| crystal | symmetry | functional | result |
|---|---|---|---|
| ordered Al0.375In2.625C | P2_1/c, No. 14 | ML-r2SCAN meta-GGA | rms band velocity at the Fermi level 5.64 ×10⁵ m/s |
| Zr5Pb3P | P63/mcm | ML-r2SCAN meta-GGA | modulus of hydrostatic compression 111 GPa |